One scandium and one zinc atom with their lattice sites swapped in OScZn (P3) (charge: 0) was studied in ML-r2SCAN meta-GGA, where its energy to exchange two nearby atoms equals 2.9 eV.
Within ML-r2SCAN meta-GGA, an AlBeGaI16Lu6(110) slab (P2_12_12_1) is found to have an ionization potential of 5.0 eV.
Within ML-r2SCAN meta-GGA, AgAl5Ca6 (Amm2) is found to have a plasma frequency of 3.2 eV.
a Ba2O6PuY(011) slab (C2/m) was studied in ML-r2SCAN meta-GGA, where its ionization potential equals 3.2 eV.
Within ML-r²SCAN with HSE06 band edges, substitutional Mn on the Mo site in BrMoNdO4 (P-1) (in the growth regime where the defect forms most readily) (remark: further charges may be stable) is found to have a formation energy with Fermi level in mid gap of 3.7 eV.
a C4H3BrN2O(100) slab (P2_1/c) (from the bulk band edges) was studied in ML-HSE06 hybrid DFT, where its ionization potential equals 6.5 eV.
Cl4GeIn8La2O15 (Pca2_1) was studied in ML-HSE06 hybrid DFT, where its predicted band gap equals 3.0 eV.
The (111) surface of IrO2 (Pa-3) was studied in ML-r2SCAN meta-GGA, where its adsorption energy of H2O by r2SCAN equals -1.4 eV.
Within ML-r2SCAN meta-GGA, S in Ru at 600 K is found to have a free energy of segregation to grain boundaries of -1.7 eV.
non-crystalline (SiO2)0.53(MgO)0.44(GeO2)0.03 was studied in ML-r²SCAN with HSE06's shift (remark: a learned potential made the glass; this method failed a lab check), where its predicted Tauc gap equals 5.6 eV.
amorphous As29Te22S31Se18 was studied in ML-r²SCAN+rVV10 (remark: a learned potential made the glass), where its formation energy equals 0.0 eV/atom.
The (001) surface of CsNaTe (P4/nmm) was studied in ML-r²SCAN+rVV10, where its ionization potential equals 3.0 eV.
Within ML-r²SCAN+rVV10, non-crystalline (La2O3)0.626(TiO2)0.374 (remark: a learned potential made the glass) is found to have a formation energy of -3.7 eV/atom.
Within ML-r²SCAN with HSE06 band edges, Cr on Ge's site in GeS2 (I-42d) (remark: further charges may be stable) is found to have a transition level above valence band (0/-1) of 2.0 eV.
amorphous Fe52Ge48 oxide was studied in ML-r2SCAN meta-GGA (remark: a learned potential made the glass), where its static dielectric constant equals 10.
C11H12N2O2 (P-1) was studied in ML-HSE06 hybrid DFT, where its predicted band gap equals 3.5 eV.
Within ML-r²SCAN+rVV10, Cl5Cs3Zn (I4/mcm) is found to have a shear modulus of 9 GPa.
Within ML-r2SCAN meta-GGA, Co5Se2 (C2/c) is found to have a resistivity at 300 K of 108 μΩ cm.
C6H3I3O2S (R3m) was studied in ML-HSE06 hybrid DFT, where its predicted band gap equals 3.5 eV.
Within ML-HSE06+SOC, the interface of In0.9375Ga0.0625As0.9375Sb0.0625 with In0.9375Al0.0625As0.6875Sb0.3125 on a (110) GaSb substrate (remark: this method failed a lab check) is found to have a hole barrier from the first layer into the second of -0.3 eV.
Within ML-r²SCAN+rVV10, Ba8H6N2O5W (P-1) is found to have a mean electron mass of 1.7 electron masses.
The (22-1) surface of BiAlGeO5 (C2/c) was studied in ML-r2SCAN meta-GGA, where its ionization potential equals 6.7 eV.
Within an ML model of a dielectric-dependent hybrid+SOC, the interface of β-Al1.5In0.25Ga0.25O3 with β-Al1.25Ga0.75O3 on a (001) β-AlGaO3 substrate (remark: this method failed a lab check) is found to have a hole barrier from the first layer into the second of 0.0 eV.
Within ML-r²SCAN+rVV10, non-crystalline (SiO2)0.773(B2O3)0.178(Nb2O5)0.049 (remark: a learned potential made the glass) is found to have a formation energy of -2.8 eV/atom.
the AgZr/a-HfO2 interface was studied in ML-r2SCAN meta-GGA (remark: a learned potential made the glass), where its unrelaxed work of separation equals 2.1 J/m².
Within ML-r²SCAN on a learned potential's paths, Sc migration by the vacancy mechanism in Sc5Sn3 (P63/mcm) (path: the easiest) is found to have a migration barrier of 1.3 eV.
ZrTiAl (P4/nmm) was studied in ML-r2SCAN meta-GGA, where its bulk modulus equals 107 GPa.
Within ML-HSE06+SOC, CdSe/Hg0.3125Zn0.6875Se0.375Te0.625 on InP(110) (remark: this method failed a lab check) is found to have an electron barrier from the first layer into the second of 0.4 eV.
two-layer NbOsSe4 was studied in ML-r²SCAN+rVV10 (remark: this method failed a lab check), where its work of separation equals 0.37 J/m².
non-crystalline (GeO2)0.84(ZrO2)0.16 was studied in ML-r²SCAN+rVV10 (remark: a learned potential made the glass), where its formation energy equals -2.0 eV/atom.
Within ML-r²SCAN+rVV10 with HSE06 band edges, Ti(0001) on YF3(111) (β-YF3 structure) is found to have an electron barrier of 3.1 eV.
Within ML-r²SCAN+rVV10, CuO3Sn2 (P2_1/m) is found to have a shear modulus of 24 GPa.